| compound | space group | case | functional | remark | result |
|---|---|---|---|---|---|
| Li2HgTeSe | I-42d | (100) surface | ML-r2SCAN+rVV10 | - | E_surf 0.38 J m-2 |
| amorphous SiO2/HfO2 with a mixed-oxide dipole layer (75% Mg, 25% Zr) | - | - | ML-DFT-r2SCAN | a learned potential made the glass; this method failed a lab check; the HfO2 is largely crystalline | ΔVt -0.279 V |
| TiCo2Ge2 | I4/mmm | Co and Ge on each other's sites, charge: 0 | ML-DFT-r2SCAN | - | formation energy of a close antisite pair 2.04 eV |
| amorphous Sb15Ge10Se75 | - | - | ML-r2SCAN+D3 | a learned potential made the glass | predicted E_gap (excl. tail states) 1.39 eV |
| HfTi3P2(001) | I4mm | - | ML-RPBE | - | RPBE adsorption energy of S -2.59 eV |
| HfPdAl11 | C2/m | - | ML-DFT-r2SCAN | - | predicted bandgap energy 0.00 eV |
| amorphous SiO2/HfO2 with an oxide layer of 75% In and 25% Eu | - | - | ML-DFT-r2SCAN | a learned potential made the glass; this method failed a lab check; the HfO2 is largely crystalline | ΔVt -0.225 V |
| Cs2SnF4 | Pnma | - | ML-DFT-r2SCAN | - | optical permittivity ε_opt 2.56 |